Task: estimate the ML-DFT-r2SCAN result for Ca$_{4}$Y$_{2}$Mn$_{2}$CoO$_{12}$ [Cmce, orthorhombic].
Answer: estimated energy gap 0.5 eV

Task: estimate the ML-r2SCAN+rVV10 result for Rh(001)/rock salt-type TiC(001) (remark: this method failed a lab check).
Answer: work of separation W$_{sep}$ 4.0 J m-2